Estimates, from a fitted model

Table. ML-estimated bandgap [electronvolts].
Sr₃Fe₂Sb₆W₃O₂₄ | 2.0
Ca₄.₉₄Ba₀.₀₆Bi₁₄O₂₆ | 2.8
HgSe0.02O0.98 | 2.2
Sn0.2Ge0.8O2 | 4.3
HgS₀.₁O₀.₉ | 2.1
O₄Pr₄S₃ | 2.6
In₂NiSe₃.₂₅S₀.₇₅ | 1.0
N₀.₈₅Ni₀.₁₅ | 3.1